According to ML-r2SCAN+U, Ca2Cu4GeS7O3 in Pm has a v_m of 2.83 km/s.
According to ML-r²SCAN, Y3NTe3 in Pnma, orthorhombic has a v_m of 2.28 km/s.